A fitted model's guesses for possibly hypothetical materials (not first-principles results).

ML-r2SCAN+U gives C<sub>2</sub>H<sub>7</sub>Cl<sub>2</sub>MnNO<sub>2</sub> in C2/c, #15 a bulk modulus B of 22.9 GPa.